These calculated values have been blurred a little, so none is exact

Crystal, System, Method, Remark, (3+/1+) transition level above the valence band [eV]
monoclinic HfO2, defect pair of a S atom occupying an O lattice site and an interstitial H atom (S_O–H_i), approximate HSE, a level of S_O–H_i may be missing, 1.99